Surrogate-model predictions

ML-HSE06 run on 4H-SiC, Mg occupying one Si site as a nearest neighbour of substitutional Zn on the Si site finished: association energy for Mg_Si(-1) + Zn_Si(-1) → Mg_Si–Zn_Si(-2) = 0.01 eV
estimated HSE06 run on monoclinic HfO2, complex of a Ba atom occupying a Hf site and substitutional La on the Hf sublattice finished: complex binding energy, Ba_Hf(+1) + La_Hf(0) → Ba_Hf–La_Hf(+1) = 0.46 eV
surrogate HSE06 run on Al2O3 (R-3c), interstitial C atoms carrying total charge 0, corundum finished: migration barrier = 2.71 eV
ML-HSE06 run on α-quartz SiO2, Zr on the Si sublattice and the Li_Si substitutional defect on neighbouring sites finished: fixed-charge binding energy for Li_Si(0) + Zr_Si(0) → Li_Si–Zr_Si(0) = 1.69 eV